Neither calculated nor measured, every value below is a machine-learned model's estimate of what the named method would find. Some random noise has been added.

System: the nearest-neighbour configuration of one cobalt atom adsorbed on the sheet and one cobalt atom adsorbed on the sheet in monolayer tungsten diselenide (remark: all defects neutral); functional: estimated HSE06; binding energy: about 2.11 eV.
The pair binding energy for neutral defects (energy released on pairing) obtained with estimated HSE06 for a complex of a vacant Al site and interstitial Cl in aluminum nitride is 5.88 eV.
The estimated HSE06 number for the binding energy of the complex for neutral pair from neutral constituents (isolated defects minus complex) of the Mg$_{\mathrm{Sn}}$-S$_{\mathrm{O}}$ complex in tetragonal tin(II) oxide is about -0.12 eV.
Evaluating the binding energy of the complex for neutral pair from neutral constituents (isolated defects minus complex) for a complex of an antimony dopant on a cerium site and carbon in an interstitial position in ceria (CeO2) (#225) with estimated HSE06 gives 3.7 eV.
For a system consisting of interstitial Al next to interstitial W in ZnTe (F-43m), the estimated HSE06 binding energy (positive if they attract) (between neutral defects) is 1.67 eV.
The short answer is that the estimated HSE06 pair binding energy for a defect pair in monolayer molybdenum diselenide with a single hydrogen adatom next to a single nickel atom replacing Mo (remark: all defects neutral) is 2.1 eV.
Estimated HSE06 predicts the E_b for neutral defects (positive if bound) for a defect pair of tellurium replacing sulfur and vanadium replacing tungsten in 2H-tungsten disulfide (#194) to be 0.52 eV.
Property: pairing energy (positive = bound) for neutral pair from neutral constituents; system: interstitial chromium paired with interstitial titanium in cuprite (red copper oxide); estimated HSE06 value: about 2.1 eV.
Note that the estimated HSE06 binding energy (positive if they attract) (between neutral defects) for Mo on La's site next to Re on La's site in hexagonal La2O3 (P-3m1) is -0.2 eV.
The entry for a nearest-neighbor Ga_Cu–H_i pair in cuprite (copper(I) oxide) records the estimated HSE06 binding energy (neutral pair from neutral constituents, positive means attraction) as 1.5 eV.
[estimated HSE06] The association energy (isolated defects minus complex) for neutral pair from neutral constituents for a complex of interstitial Pd and a substitutional N impurity at the C site in 4H-silicon carbide is 2.33 eV.
The estimated HSE06 prediction for the binding energy E_b (energy released on pairing) for neutral defects of the (Hf_In + Pdᵢ) complex in ZB indium(III) phosphide is about 1.1 eV.
Entry for a complex of the silicon-on-Mo substitution and an extra tungsten atom on the monolayer at nearest-neighbour separation in monolayer molybdenum ditelluride: estimated HSE06 neutral binding energy (referenced to the two isolated neutral defects, positive if pairing is favoured) = about 2.7 eV.
